Learned estimates of DFT results for known or invented materials (not simulated directly).

crystal  method  remark  electron barrier [eV]
ZrB2(11-20)/AlAs(110) contact  ML-r2SCAN+rVV10 with HSE06 band edges  this method failed a lab check  0.79